Learned estimates of DFT results

ML-r²SCAN+rVV10 with HSE06 band edges run on CoAl(110) on KCl(110) (rock salt structure) finished: Schottky barrier height for electrons = 2.63 eV
ML-r²SCAN+rVV10 with HSE06 band edges run on Zr-terminated CaZrO3(010) covered by Rh(111) finished: Schottky barrier height for electrons = 2.71 eV
ML-r²SCAN+rVV10 with HSE06 band edges run on Sn-terminated CaSnO3(010) covered by Sn(100) finished: Schottky barrier height for electrons = 1.14 eV
ML-r²SCAN+rVV10 with HSE06 band edges run on β-gallia-structured Ga2O3(010) covered by RuAl(110) finished: Schottky barrier height for electrons = 0.81 eV
ML-r²SCAN+rVV10 with HSE06 band edges run on BiOCl(001) covered by Pb(111) finished: Schottky barrier height for electrons = -0.15 eV
ML-r²SCAN+rVV10 with HSE06 band edges run on α-cristobalite-structured SiO2(101) covered by Cu3Au(111) finished: Schottky barrier height for electrons = 4.01 eV
ML-r²SCAN+rVV10 with HSE06 band edges run on LaAlO3(10−14) covered by Be(0001) finished: Schottky barrier height for electrons = 1.48 eV
ML-r²SCAN+rVV10 with HSE06 band edges run on AlPO4(10−12) covered by Ta(110) finished: Schottky barrier height for electrons = 2.82 eV
ML-r²SCAN+rVV10 with HSE06 band edges run on Ag(111) on Ga2O3(01−12) (corundum structure) finished: Schottky barrier height for electrons = 1.36 eV
ML-r²SCAN+rVV10 with HSE06 band edges run on GaPO4(01−12) covered by In(101) finished: Schottky barrier height for electrons = 2.28 eV
ML-r²SCAN+rVV10 with HSE06 band edges run on layered boron nitride-structured BN(0001) covered by V(110) finished: Schottky barrier height for electrons = 2.65 eV
ML-r²SCAN+rVV10 with HSE06 band edges run on Be(0001) on SiO2(110) (rutile structure) finished: Schottky barrier height for electrons = 3.57 eV